compound & space group & system & method & remark & result \\
\hline
ScHfO2 & R-3m & - & ML-r2SCAN meta-GGA & - & bulk resistivity at room temperature 42 μΩ·cm \\
strontium scandium oxide (Sr₂Sc₂O₅) & Imma, no. 74 & - & ML-r2SCAN meta-GGA & without LO-TO splitting & highest phonon wavenumber at q = 0 (without LO–TO splitting) 727 cm⁻¹ \\
Fe–La–P glass (47 at.% Fe, 6 at.% La and 47 at.% P) & - & - & ML-r2SCAN meta-GGA & a learned potential made the glass & density ρ 5.8 g cm⁻³ \\
Zr₃O₃N₂ & Cm, no. 8 & (001) face, from the bulk band edges & ML-r2SCAN meta-GGA & - & ionization energy 6.2 eV \\
Gd3SiON3H2 & Cmc21 & - & ML-r2SCAN meta-GGA & - & estimated electronic band gap 2.2 eV \\
tetragonal Zr₂Ni(110) covered by cubic CoSi₂(111) & - & - & ML-r²SCAN+rVV10 & this method failed a lab check & work of separation W_sep 4.2 J/m² \\
Zn2Sn8Ir5Ru5 & P4/mmm & - & ML-r2SCAN meta-GGA & - & plasma frequency ωp 3.9 eV \\
Be(0001)/BAs(110) interface & - & - & ML-r²SCAN+rVV10 & this method failed a lab check & work of separation W_sep 1.8 J/m² \\
Si–Sb–Te glass (36 at.% Si, 16 at.% Sb and 48 at.% Te) & - & - & ML-r²SCAN with HSE06's shift & a learned potential made the glass; this method failed a lab check & estimated Tauc optical gap 1.0 eV \\
cubic NaCl(100)/cubic BeSe(110) heterojunction & - & - & ML-r²SCAN+rVV10 with HSE06 band edges & - & valence band lineup (film measured from the substrate) -2.5 eV \\
SnLa₁₆Si₂₃O₇₂ & Cm, no. 8 & oxygen vacancy & ML-r²SCAN with HSE06 band edges & further charges may be stable & acceptor ionization energy (0/-) 5.4 eV \\
LaIn2Si6As2 & P-3m1 & (01-12) surface & ML-r2SCAN meta-GGA & - & surface formation energy 0.9 J/m² \\
copper cadmium germanium selenide (Cu₂CdGeSe₄) & C2, no. 5 & - & ML-HSE06 hybrid DFT & - & estimated electronic band gap 0.9 eV \\
Si solute in hcp Co at 450 K & - & - & ML-r2SCAN meta-GGA & - & segregation free energy at grain boundaries (ΔF_seg) -0.3 eV \\
magnesium palladium hydride (Mg₂Pd₃H₉) & P4/mmm, no. 123 & - & ML-r2SCAN meta-GGA & - & ΔEf -0.2 eV/atom \\
TaPt₃/GaSb(100) interface & - & - & ML-r2SCAN meta-GGA & - & interfacial energy σ 0.6 J/m² \\
silver indium germanide (Ag₂InGe) & P2₁/m, no. 11 & (012) face & ML-r2SCAN meta-GGA & - & surface formation energy 0.6 J/m² \\
yttrium hafnium nitride (YHf₃N₄) & Pm3̄m, no. 221 & (100) face & ML-BEEF-vdW, on RPBE's structures & - & energy of adsorption Ead of hydrogen at the BEEF-vdW level -0.6 eV \\
Ba-La-Zn-Pt compound Ba₂₁La₇Zn₁₀Pt & I4̄2m, no. 121 & - & ML-r2SCAN meta-GGA & - & plasma frequency ωp 1.1 eV \\
CaBa₂TeO₆ & Cm, no. 8 & potassium on the barium site & ML-r²SCAN with HSE06 band edges & further charges may be stable & acceptor ionization energy (0/-) 1.0 eV \\
SiC(100) (F4̄3m)/cubic InP(111)A heterojunction, fit 2 & - & - & ML-r²SCAN+rVV10 with HSE06 band edges & - & valence band lineup (film measured from the substrate) -0.6 eV \\
magnesium nickel germanide (MgNiGe) & Pnma, no. 62 & (001) face & ML-r2SCAN meta-GGA & - & surface formation energy 1.3 J/m² \\
potassium indium hydride (KInH₄) & Pnma, no. 62 & - & ML-r2SCAN meta-GGA & - & total (electronic + ionic) dielectric constant 7 \\
amorphous Ga84Ni16 oxide & - & - & ML-r²SCAN+rVV10 & a learned potential made the glass & density ρ 5.3 g cm⁻³ \\